Approximate values from a learned model (not simulated directly).

compound  symmetry  functional  resistivity times mean free path along best axis [×10⁻¹⁶ Ω m²]
Ga$_2$IrCa$_5$  #140  ML-r²SCAN  26.3